Surrogate-model predictions

formula; theory; remark; work of separation [J/m²]
CuTe (001)/MgF₂ (100) interface; ML-r²SCAN+rVV10; this method failed a lab check: work of separation; 0.21
TiO₂ (112) [I4₁/amd]/InGaP₂ (112) [zincblende (110)] interface; ML-r²SCAN+rVV10; -; 0.43
Zr₅Te₄ (100)/CeO₂ (110) interface; ML-r²SCAN+rVV10; this method failed a lab check: work of separation; 1.13
Cu₂GeTe₃ (101)/TaSe₃ (001) interface; ML-r²SCAN+rVV10; -; 0.52
Pt3Sn(111) on IrO2(100) (rutile structure); ML-r²SCAN+rVV10; this method has passed no lab check, and failed one on pairs that react; 2.35
BaPd (010)/AuZn (110) interface; ML-r²SCAN+rVV10; -; 1.48
Au (001)/MoC (101̄0); ML-r²SCAN+rVV10; this method has passed no lab check, and failed one on pairs that react; 2.76
Os (0001)/Si₂N₂O (110); ML-r²SCAN+rVV10; this method failed its lab check; 2.19
I41md NbAs(001) on P4/nmm Bi2OS2(001); ML-r²SCAN+rVV10; this method failed a lab check: work of separation; 2.22
R-3m RbSmSe2(0001) on R-3 NiTiO3(0001); ML-r²SCAN+rVV10; -; 0.74
ThCu₂P₂ (101̄1)/NiF₂ (100) interface; ML-r²SCAN+rVV10; -; 0.7
Fm-3m TaN(100) on I4/mmm OsAl2(101); ML-r²SCAN+rVV10; this method failed a lab check: work of separation; 3.41
ZnP₂ (001)/KAlF₄ (001) interface; ML-r²SCAN+rVV10; -; 0.23
ScB₁₂ (111)/LaZn₅ (0001) interface; ML-r²SCAN+rVV10; -; 4.42
Fm-3m Co(110) on Cmcm Y3Ge4(001); ML-r²SCAN+rVV10; -; 2.89
Y₂C (0001)/Ba₅Nb₄O₁₅ (0001) interface; ML-r²SCAN+rVV10; this method failed a lab check: work of separation; 1.72
Tl (101̄1)/Ca (111) interface; ML-r²SCAN+rVV10; -; 1.37
SrPd₂ (111)/In₆WO₁₂ (0001) interface; ML-r²SCAN+rVV10; this method failed a lab check: work of separation; 1.38
Fm-3m Cu(100) on R-3m NaN3(01-12); ML-r²SCAN+rVV10; this method failed a lab check: work of separation; 0.59
P4/mmm MnIr(110) on P-62m TaN(10-11); ML-r²SCAN+rVV10; -; 3.58
Pnma NiSi(001) on P213 RuSi(100); ML-r²SCAN+rVV10; this method failed a lab check: work of separation; 3.39
LaMg (110)/ScPt (110) interface; ML-r²SCAN+rVV10; -; 2.01
NbB₂ (101̄1)/CdF₂ (110) interface; ML-r²SCAN+rVV10; this method failed a lab check: work of separation; 1.18
Pm-3m NdCd(100) on Fm-3m Mg2Ge(111); ML-r²SCAN+rVV10; this method failed a lab check: work of separation; 1.5
Ti₂N (111)/LiPd (0001) interface; ML-r²SCAN+rVV10; -; 3.7
Pd₂Ge (101̄0)/ZrNi₃ (101̄0) interface; ML-r²SCAN+rVV10; -; 3.53
CuGaO₂ (011̄2)/Sb₂TeSe₂ (0001) interface; ML-r²SCAN+rVV10; -; 0.4
Pt₂Te₃ (0001)/TaB₂ (0001) interface; ML-r²SCAN+rVV10; -; 1.95
CoSn (101̄0)/Y₅Si₃ (101̄0) interface; ML-r²SCAN+rVV10; -; 2.79
Im-3m Nb(110) on P2/c LuTaO4(010); ML-r²SCAN+rVV10; this method failed a lab check: work of separation; 1.55
LaZn₅ (101̄0)/P (010) interface; ML-r²SCAN+rVV10; this method failed a lab check: work of separation; 1.36
TaRu (110)/Zr₂Si (101) interface; ML-r²SCAN+rVV10; -; 4.38